Learned estimates of DFT results

We ran ML-r2SCAN on VCs$_{10}$As$_{2}$I$_{3}$O$_{11}$ (No. 14) and found that its enthalpy of formation is -1.86 eV atom⁻¹.